Estimates from a network trained on simulations for possibly hypothetical materials (not simulated directly):

ML-r²SCAN+rVV10 gives amorphous Si0.65Nb0.26Mg0.09O2.04 (remark: a learned potential made the glass) a density of 2.88 g/cm³.
ML-r²SCAN+rVV10 gives amorphous Te0.63Ge0.25Sb0.12 (remark: a learned potential made the glass) a density of 5.59 g/cm³.
ML-r²SCAN+rVV10 predicts that amorphous Ge0.64In0.17Ga0.13W0.06O1.91 (remark: a learned potential made the glass) has a density of 4.72 g/cm³.
ML-r²SCAN+rVV10 predicts that amorphous Se0.6Si0.33S0.07 (remark: a learned potential made the glass) has a density of 3.11 g/cm³.
ML-r²SCAN+rVV10 predicts that amorphous Si56Al22Zr22 oxynitride with 32% N (remark: a learned potential made the glass) has a density of 3.43 g/cm³.
ML-r²SCAN+rVV10 predicts that amorphous Ge0.47Hf0.39Sr0.14O1.86 (remark: a learned potential made the glass) has a density of 6.17 g/cm³.
ML-r2SCAN predicts that amorphous Sc0.5B0.44Ta0.06 (remark: a learned potential made the glass) has a density of 3.98 g/cm³.
ML-r²SCAN+rVV10 gives amorphous Hf42In40Ga18 oxide (remark: a learned potential made the glass) a density of 7.73 g/cm³.
ML-r²SCAN+rVV10 gives amorphous Ga0.35Si0.27Sn0.22In0.16O1.75 (remark: a learned potential made the glass) a density of 4.96 g/cm³.
ML-r²SCAN+rVV10 predicts that amorphous Sn0.54Al0.46O1.77 (remark: a learned potential made the glass) has a density of 5.36 g/cm³.
ML-r²SCAN+rVV10 gives amorphous Si73Ge23C4 oxide (remark: a learned potential made the glass) a density of 2.58 g/cm³.
ML-r²SCAN+rVV10 predicts that amorphous Ta0.4Ti0.3Nb0.25Pb0.05O2.27 (remark: a learned potential made the glass) has a density of 5.86 g/cm³.